Estimates for ideal, clean interfaces

{"formula": "YH2(111) (Fm-3m) on top of AgI(110) (F-43m)", "xc": "ML-estimated r2SCAN+rVV10", "remark": "this method failed a lab check: work of separation", "work of interfacial separation [J/m²]": 0.96}
{"formula": "PaAs(100) (Fm-3m) on top of TiH2(101) (I4/mmm)", "xc": "ML-estimated r2SCAN+rVV10", "work of interfacial separation [J/m²]": 1.42}
{"formula": "Ag3Sn(100) (Pmmn) on top of NbSe2(0001) (P6_3/mmc)", "xc": "ML-estimated r2SCAN+rVV10", "work of interfacial separation [J/m²]": 0.9}
{"formula": "SrO(100) (Fm-3m) on top of Ag2O3(010) (Fdd2)", "xc": "ML-estimated r2SCAN+rVV10", "work of interfacial separation [J/m²]": 1.91}
{"formula": "rutile-type IrO2(101) with a Ni(111) overlayer", "xc": "ML-estimated r2SCAN+rVV10", "remark": "this method has passed no lab check, and failed one on pairs that react", "work of separation (WoS) [J/m²]": 3.09}
{"formula": "TbZn(110) (Pm-3m) on top of AgTcO4(112) (I4_1/a)", "xc": "ML-estimated r2SCAN+rVV10", "remark": "this method failed a lab check: work of separation", "work of interfacial separation [J/m²]": 3.41}
{"formula": "P4/mbm Ta3B2(100) on Im-3m V(100)", "xc": "ML-estimated r2SCAN+rVV10", "work of interfacial separation [J/m²]": 5.37}
{"formula": "MnAl(001) (P4/mmm) on top of NbGe2(0001) (P6_222)", "xc": "ML-estimated r2SCAN+rVV10", "work of interfacial separation [J/m²]": 3.67}
{"formula": "WB(001) (I4_1/amd) on top of K2Pt(110) (Fm-3m)", "xc": "ML-estimated r2SCAN+rVV10", "remark": "this method failed a lab check: work of separation", "work of interfacial separation [J/m²]": 1.6}
{"formula": "TmTl(100) (Pm-3m) on top of CuBSe2(101) (I-42d)", "xc": "ML-estimated r2SCAN+rVV10", "remark": "this method failed a lab check: work of separation", "work of interfacial separation [J/m²]": 2.58}
{"formula": "As(0001) (R-3m) on top of TiRe(111) (Pm-3m)", "xc": "ML-estimated r2SCAN+rVV10", "work of interfacial separation [J/m²]": 3.52}
{"formula": "TaN(10-10) (P-6m2) on top of MoO2(10-1) (P2_1/c)", "xc": "ML-estimated r2SCAN+rVV10", "work of interfacial separation [J/m²]": 1.51}
{"formula": "AcH2(110) (Fm-3m) on top of AuSn4(001) (Ccce)", "xc": "ML-estimated r2SCAN+rVV10", "work of interfacial separation [J/m²]": 1.28}
{"formula": "MoO2(001) (P4_2/mnm) on top of MgI2(0001) (P-3m1)", "xc": "ML-estimated r2SCAN+rVV10", "remark": "this method failed a lab check: work of separation", "work of interfacial separation [J/m²]": 0.34}
{"formula": "AgInSe2(103) (I-42d) on top of AlNbO4(001) (C2/m)", "xc": "ML-estimated r2SCAN+rVV10", "work of interfacial separation [J/m²]": 0.26}
{"formula": "RhTe(10-10) (P6_3/mmc) on top of Si3N4(10-10) (P6_3/m)", "xc": "ML-estimated r2SCAN+rVV10", "remark": "this method failed a lab check: work of separation", "work of interfacial separation [J/m²]": 1.12}